Values estimated by a neural network for known or invented materials (not first-principles results)

With ML-HSE, we obtain for NiInPaS3 (P-1) a predicted bandgap energy of 1.1 eV.
Calculations on AuCr on amorphous ZrO2 with ML-r²SCAN (remark: a learned potential made the glass; this method failed a lab check) yield an effective work function of 4.3 eV.
With ML-r²SCAN, we obtain for a dilute Sb solute in Ir (Fm-3m) a solution energy relative to the elemental solute of 1.3 eV.
With ML-r²SCAN+rVV10, we obtain for amorphous Si66C34 at 2.417 g/cm³ (remark: a learned potential made the glass) a formation energy of 0.3 eV per atom.
With ML-r²SCAN, we obtain for Ti<sub>4</sub>NbN<sub>5</sub> (#87) a plasma energy ħω_p of 7.1 eV.
With ML-r²SCAN, we obtain for a BaHg<sub>2</sub>Bi<sub>6</sub>Se<sub>12</sub>(10-1) slab (#5) a surface energy of 0.3 J m-2.
Calculations on Mg<sub>Ga</sub> in ordered Ga<sub>0.75</sub>Al<sub>0.25</sub>N (#8) with ML-r²SCAN with HSE06 band edges (remark: further charges may be stable) yield an E(-/0) - E<sub>VBM</sub> of 0.5 eV.
With ML-r²SCAN, we obtain for a-(TiO<sub>2</sub>)<sub>0.618</sub>(SiO<sub>2</sub>)<sub>0.258</sub>(Sc<sub>2</sub>O<sub>3</sub>)<sub>0.124</sub> (remark: a learned potential made the glass) a formation energy of -3.1 eV per atom.
Calculations on Ni3S2 (Cmcm) with ML-r²SCAN+D4 yield a predicted bandgap energy of 0.0 eV.
With ML-r²SCAN+rVV10, we obtain for two-layer CrOI (remark: this method failed a lab check) a reversible work of separation per unit interface area of 0.27 J m-2.
With ML-r²SCAN with HSE06 band edges, we obtain for the Ga<sub>2</sub>AsSb(001)–AgZn interface (remark: this method failed a lab check) a barrier height Φ<sub>Bn</sub> of 0.2 eV.
With ML-r²SCAN+rVV10, we obtain for the Pt(110)–single-layer PtTe<sub>2</sub> interface an energy per unit area to separate the interface into unrelaxed slabs of 2.2 J m-2.
Calculations on ordered Na<sub>1.5</sub>Li<sub>0.5</sub>MnO<sub>3</sub> (#12) with ML-r²SCAN+U, with HSE06's ε∞ yield a static dielectric constant κ of 12.
Calculations on V(110) bonded to Mo<sub>2</sub>C(101) with ML-r²SCAN+rVV10 (remark: this method failed a lab check) yield an interfacial cleavage energy of 5.2 J m-2.
Calculations on K3SnAsF10 (P1) with ML-HSE yield an electronic dielectric constant of 2.1.
Calculations on orthorhombic Y<sub>3</sub>TaO<sub>7</sub>(110) with an orthorhombic PdS<sub>2</sub>(001) overlayer with ML-r²SCAN+rVV10 (remark: this method failed a lab check) yield a work of separation (WoS) of 0.6 J m-2.